At the ML-r²SCAN level, orthorhombic BaAu6Zn6 [Immm] shows an optical absorption per unit volume of a small spherical particle in water between 700 and 1350 nm of 3.0 μm²/μm³.
According to ML-r²SCAN, Zr5GaAg2Sn2Rh2 [Cmcm] has an optical absorption per unit volume of a small spherical particle in water between 700 and 1350 nm of 4.6 μm²/μm³.